crystal	space group	case	theory	remark	result
(110) monoclinic NaGeNbO5 surface	C2/c	-	ML-DFT (r2SCAN)	-	VBM depth below vacuum 6.90 eV
orthorhombic HoY2In3O9	Pnma	-	ML-hybrid DFT (HSE06)	-	enthalpy of formation -2.66 eV atom⁻¹
LaSn3 on a c-BN(001) substrate	-	-	ML-r2SCAN with HSE06 band edges	this method failed a lab check	barrier height ΦBn 3.72 eV
tetragonal Th9AlInAs8	P4mm	-	ML-DFT (r2SCAN)	-	B0 96 GPa
orthorhombic SrB12C11	Pmma	Sr_i diffusion, path: the easiest	ML-r2SCAN on a learned potential's paths	-	Em 1.86 eV
(111) cubic CsBaF3 surface	Pm-3m	from the bulk band edges	ML-DFT (r2SCAN)	-	VBM depth below vacuum 6.45 eV
tetragonal AlGa4CuSe4O4	P-42m	-	ML-r2SCAN and r2SCAN+rVV10	-	low-frequency dielectric constant 9.8
In0.75Ga0.25As/Zn0.125Mg0.875S0.125Se0.875 interface on In0.84Al0.16As(001)	-	-	ML-HSE06 + spin-orbit coupling	this method failed a lab check	conduction band offset Ec(Zn0.125Mg0.875S0.125Se0.875) − Ec(In0.75Ga0.25As) 1.19 eV
amorphous Se-Si-Te (32 at.% Si and 29 at.% Te, balance Se)	-	-	ML-r2SCAN with HSE06's shift	a learned potential made the glass; this method failed a lab check	estimated optical band gap (Tauc) 1.68 eV
amorphous zinc hafnium oxide (Zn0.52Hf0.48O1.48)	-	-	ML-r2SCAN+rVV10	a learned potential made the glass	density ρ 7.84 g/cc
triclinic C10H11HfO2	P-1	-	ML-r2SCAN+rVV10	-	me* 6.6 m_e
triclinic C15H16INORu	P-1	-	ML-r2SCAN+rVV10	-	B0 11.5 GPa
YCuMgTe3	P-1	-	ML-hybrid DFT (HSE06)	-	estimated energy gap 1.17 eV
rhombohedral Zr2Sc4In3Te8	R3m	-	ML-DFT (r2SCAN)	-	plasma frequency ωp 1.88 eV
rhombohedral KAmS2	R-3m	-	ML-hybrid DFT (HSE06)	-	estimated energy gap 1.38 eV
CoAl(110)/LaPO4(010) interface	-	-	ML-r2SCAN+rVV10	this method failed a lab check	ideal work of separation (W_sep) 0.60 J/m2